Estimates, from a fitted model

For each compound: ML-estimated Young's modulus [GPa]; ML-estimated melting point [kelvins]; ML-estimated formation enthalpy [eV per atom]; ML-estimated Debye temperature [K]
Ti₀.₂₇Mo₀.₇₃C = 479 2800 -0.39 758
TaFe1.6V0.4 = 270 1900 -0.16 377
K₅NdCu₂N₁₂O₂₄ = 30.4 650 -0.81 267
Ti0.66Ta0.33V0.0075Zr0.0025C (Fm-3m) = 506 3300 -0.94 732
Mo₂BiC = 180 1700 0.01 296
CCe₆Mn₂₃ = 119 1400 -0.19 291
Zn₂AlB₂ = 183 1100 -0.11 528
Sc₁.₂₈Yb₀.₇₂Si₂O₇ = 203 2100 -3.52 585
Si0.8Ge0.2C1.017B0.015 (P63mc) = 409 2400 -0.25 979
Ag₀.₁Ni₀.₉Si (Pnma) = 193 1200 -0.40 472
Cr₀.₉Mn₀.₁C₀.₉₇ = 388 2000 -0.10 762
Sr₈Ga₄Cu₃N₅ = 89 1200 -0.64 299
Cr₃BN = 414 1900 -0.41 721
Fe₀.₉₈Ni₀.₀₂ = 200 1700 0.01 459
YbZn3As2.97P0.03 = 89 1400 -0.62 261
Mn₅Si₀.₈₇P₀.₁₃Al₂ = 210 1400 -0.31 514
Fe₀.₉₉Ni₀.₀₁ (Im3̄m) = 203 1800 0.00 464
SnW3 = 315 2400 0.18 348
Na₂Ho₃TaMoO₁₁ = 145 1700 -3.10 400
Ba0.92Ni4As5.2Sn6.8 = 114 1100 -0.36 281
BaSnS₃ = 68 1300 -1.36 269
Bi₆SeO₁₂ = 65 1100 -1.15 216
Li₃AlCuBr₈ = 19.1 600 -1.38 160
FCl = 12.8 180 -0.50 167